Values estimated by a neural network for materials that may not exist

tetragonal CuCo2V2O8 (I4/mcm) by ML-r²SCAN+U → predicted bandgap energy 1.06 eV
YPdTeO6 (P-31c) by ML-DFT-HSE06 → predicted bandgap energy 2.27 eV
Si1−xGex (x = 0.21875)/Si1−xGex (x = 0.125) heterojunction, strained to Ge (110) by ML-HSE06 with spin–orbit coupling (remark: this method failed a lab check) → E_c(second layer) - E_c(first layer) -0.06 eV
rhombohedral ZrScS2 (R3m) by ML-DFT-r2SCAN → E_form -1.89 eV/atom
triclinic C3H4LiN7O (P-1) by ML-DFT-r2SCAN → conduction-band effective mass 7.9 mₑ
ZrPt3–CdZnTe2 (001) interface by ML-r²SCAN with HSE06 band edges (remark: this method failed a lab check) → φ_Bn 0.80 eV
Nb2C (201) contact to Cu3VSe4 (110) by ML-r²SCAN+rVV10 with HSE06 band edges (remark: this method failed a lab check) → φ_Bn 0.59 eV
tetragonal TiThO4 (I4_1/amd) by ML-DFT-r2SCAN → average LTC at 300 K excluding isotope scattering, from r2SCAN Boltzmann transport calculations 9.6 W/m-K
non-crystalline Bi2O3-B2O3-Al2O3 (molar ratio 67:24:9) by ML-r²SCAN with HSE06's shift (remark: a learned potential made the glass; this method failed a lab check) → predicted Tauc gap energy E_T 3.43 eV
tetragonal FeMnTaTi (P4mm), (210) surface by ML-DFT-r2SCAN → NH3 adsorption energy using the regularized-restored SCAN (r²SCAN) functional -1.29 eV
GaAs/In0.3125Ga0.6875As0.8125P0.1875 heterojunction, strained to In0.125Al0.875P (110) by ML-HSE06 with spin–orbit coupling (remark: this method failed a lab check) → E_v(first layer) - E_v(second layer) -0.06 eV
rhombohedral Hg2VHO3 (R3m) by ML-DFT-r2SCAN → high-frequency relative permittivity 7.71